Please note that all values here are machine-learned estimates of the indicated method's results, not actual calculations or measurements. Some random noise has been added.

Next is Sn(100) on Hf-terminated SrHfO3(101) (orthorhombic perovskite type) with N impurities at 3.0e14 cm⁻² where the two meet (remark: this method failed a lab check: a work of adhesion's change between two substrates), where estimated r2SCAN+rVV10 puts the relaxed separation work at 0.7 J m-2.
The estimated r2SCAN impurity-modified work of separation for an interface holding a sheet density of 7.8e14 F atoms per cm² between CuAu(101) and Hf-terminated HfB2(0001) (aluminium diboride type) (remark: not checked against measurements) is about 0.9 J m-2.
The estimated HSE06 data give the binding energy (neutral defects, > 0 is attractive) for substitutional C adjacent to a Co interstitial in diamond cubic Si (Fd-3m, cubic) as about 0.60 eV.
With exchange and correlation described by estimated HSE06, the binding energy (isolated defects minus complex) for neutral defects for Al on Ge's site next to Be on Ge's site in diamond-cubic Ge (Fd-3m) is 0.0 eV.
The table lists the estimated HSE06 complex binding energy (positive = bound) for neutral defects for a Ca–Pd defect pair (Ca_Si–Pd_Si) in diamond cubic Si (Fd3̄m) as 1.77 eV.
Applied to a vacancy whose nearest neighbours include two S and two C in diamond-cubic Ge (Fd-3m), estimated HSE06 gives the total neutral-cluster binding energy as about 5.3 eV.
If you need the interfacial work of separation for a layer of Ni(001) on a substrate of PdCoO2(01-12) (delafossite type) with an amount of S equivalent to 0.82 ML sandwiched between them (remark: not checked against measurements), estimated r2SCAN gives 0.2 J m-2.
The estimated HSE06 complex binding energy (energy cost of separating the pair) for neutral pair from neutral constituents for the Ag_Ti–Alᵢ center in anatase TiO₂ is about 4.5 eV.
What does estimated r2SCAN give for the interfacial dopant segregation energy of interstitial B at the plane of contact between NbS and Si(100) (remark: an idealized interface)? -2.96 eV.
